{"formula": "InGaSnO₅", "sg": "#10", "xc": "ML-r2SCAN+rVV10", "hole mass [m_e]": 3.5}
{"formula": "CsScMn₃HO₇", "sg": "#12", "xc": "ML-r2SCAN+U", "hole mass [m_e]": 6.9}
{"formula": "HfIn2GeO6", "sg": "R3", "xc": "ML-r2SCAN+U", "hole mass [m_e]": 1.86}
{"formula": "MnZrTe₃", "sg": "#12", "xc": "ML-r²SCAN", "hole mass [m_e]": 0.56}
{"formula": "CeVO₄F", "sg": "#62", "xc": "ML-r2SCAN+U", "hole mass [m_e]": 3.3}
{"formula": "AgPdGaF₆", "sg": "#102", "xc": "ML-r²SCAN", "hole mass [m_e]": 11.0}
{"formula": "Y2Ag2O2SeS", "sg": "P4mm", "xc": "ML-r²SCAN", "hole mass [m_e]": 0.80}
{"formula": "NaBrO2F2", "sg": "Cmcm", "xc": "ML-r²SCAN", "hole mass [m_e]": 4.2}
{"formula": "LiRaBS₃", "sg": "#4", "xc": "ML-r²SCAN", "hole mass [m_e]": 1.51}
{"formula": "C₁₈H₆Si₂Sb₁₄", "sg": "#63", "xc": "ML-r2SCAN+rVV10", "hole mass [m_e]": 0.58}
{"formula": "Rb6HgS4", "sg": "P63mc", "xc": "ML-r2SCAN+rVV10", "hole mass [m_e]": 5.0}
{"formula": "PbTe₂", "sg": "#205", "xc": "ML-r2SCAN, without spin-orbit coupling, averaged at 300 K", "average effective mass of holes [m_e]": 0.248}
{"formula": "LaAl3Te6", "sg": "I422", "xc": "ML-r2SCAN+rVV10, without spin-orbit coupling, averaged at 300 K, over all directions", "average effective mass of holes [m_e]": 0.65}
{"formula": "LuCl₂F", "sg": "#71", "xc": "ML-r2SCAN+rVV10", "hole mass [m_e]": 1.54}
{"formula": "K₂PbTa₂O₇", "sg": "#11", "xc": "ML-r²SCAN", "hole mass [m_e]": 1.79}
{"formula": "SrCa₃Lu₈O₁₆", "sg": "#31", "xc": "ML-r²SCAN", "hole mass [m_e]": 2.66}
{"formula": "Se₆O₁₁Br₂", "sg": "#63", "xc": "ML-r2SCAN+rVV10", "hole mass [m_e]": 2.26}
{"formula": "SnPb₂I₃Br₃", "sg": "#62", "xc": "ML-r2SCAN+rVV10", "hole mass [m_e]": 1.43}
{"formula": "CaMg₂Cl₆", "sg": "#162", "xc": "ML-r2SCAN+rVV10", "hole mass [m_e]": 2.59}
{"formula": "CaGeTe₂", "sg": "#31", "xc": "ML-r2SCAN+rVV10", "hole mass [m_e]": 0.54}
{"formula": "Mn₁₆Ge₇PbO₄₈", "sg": "#173", "xc": "ML-r²SCAN", "hole mass [m_e]": 10.7}
{"formula": "C₂H₈Cl₅Hg₂N", "sg": "#14", "xc": "ML-r2SCAN+rVV10", "hole mass [m_e]": 3.6}
{"formula": "K₃Mn₂Tl₃Cl₁₄", "sg": "#127", "xc": "ML-r2SCAN+U+rVV10", "hole mass [m_e]": 2.26}
{"formula": "K₃W₂O₆F₃", "sg": "#194", "xc": "ML-r²SCAN", "hole mass [m_e]": 3.6}